{"compound": "InHoO3", "space_group": "P3", "method": "ML-r²SCAN", "electronic permittivity by r2SCAN": 4.13}
{"compound": "Ag4NiF6", "space_group": "P4/mnc", "method": "ML-HSE06", "electronic permittivity": 3.10}
{"compound": "Ta2O5", "space_group": "Pmmn", "method": "ML-r²SCAN", "electronic permittivity by r2SCAN": 4.73}
{"compound": "Cs2Si(H2P2O7)2·2H2O", "space_group": "P-1", "method": "ML-r2SCAN+U and HSE06", "electronic permittivity": 2.26}
{"compound": "RhZrLiGe", "space_group": "F-43m", "method": "ML-HSE06", "electronic permittivity": 15.5}
{"compound": "NiNa4SO6", "space_group": "P-1", "method": "ML-r2SCAN+U and HSE06", "electronic permittivity": 2.66}
{"compound": "Zn2CdBe2S5", "space_group": "Cm", "method": "ML-r²SCAN", "electronic permittivity by r2SCAN": 5.26}
{"compound": "Cd9Br16", "space_group": "R-3", "method": "ML-HSE06", "electronic permittivity": 4.18}
{"compound": "Tl2Rh2SnS6", "space_group": "P-31m", "method": "ML-r²SCAN", "electronic permittivity": 10.4}
{"compound": "Ga4CaSrO8", "space_group": "Imm2", "method": "ML-r²SCAN", "electronic permittivity": 3.26}
{"compound": "ScCuSrS3", "space_group": "P21/m", "method": "ML-r2SCAN+rVV10 and HSE06", "electronic permittivity": 6.00}
{"compound": "PrV3O9·3H2O", "space_group": "P-6", "method": "ML-HSE06", "electronic permittivity": 3.28}
{"compound": "ScAc2SbO7", "space_group": "P1", "method": "ML-HSE06", "electronic permittivity": 3.97}
{"compound": "Zn2K2Ge8O19", "space_group": "C2", "method": "ML-HSE06", "electronic permittivity": 2.90}
{"compound": "ZrSi2N4", "space_group": "I-4", "method": "ML-r²SCAN", "electronic permittivity by r2SCAN": 5.49}
{"compound": "NbLaO4", "space_group": "C2/c", "method": "ML-HSEsol", "electronic permittivity": 4.22}
{"compound": "Au5Na5Br6Cl4", "space_group": "P321", "method": "ML-HSEsol", "electronic permittivity": 3.15}
{"compound": "Zr3CuP6IrS20", "space_group": "P21", "method": "ML-r²SCAN", "electronic permittivity by r2SCAN": 6.07}
{"compound": "BaCrSe2F", "space_group": "P21/m", "method": "ML-r²SCAN", "electronic permittivity by r2SCAN": 6.39}
{"compound": "CaTmON", "space_group": "P4/mmm", "method": "ML-HSE06", "electronic permittivity": 5.39}
{"compound": "Hg3La15As7Cl3O35", "space_group": "P212121", "method": "ML-HSE06", "electronic permittivity": 3.99}
{"compound": "ZnF2", "space_group": "Pbcn", "method": "ML-r2SCAN+U and HSE06", "electronic permittivity": 2.33}
{"compound": "PbRbBr2Cl", "space_group": "I4/mcm", "method": "ML-r²SCAN", "electronic permittivity by r2SCAN": 3.95}
{"compound": "cubic CsMgPO4·6H2O", "method": "ML-HSE06", "electronic permittivity": 2.18}